Estimates for ideal, clean interfaces

monoclinic Pt₃Si(111̄)/half-Heusler yttrium platinum antimonide (100) junction
functional: ML-predicted r2SCAN+rVV10
remark: this method failed a lab check: work of separation
work of separation per unit area: 2.61 J m-2

potassium(110)/thorium dioxide (111) stack
functional: ML-predicted r2SCAN+rVV10
remark: this method failed a lab check: a work of adhesion's change between two substrates
interface separation energy: 0.29 J m-2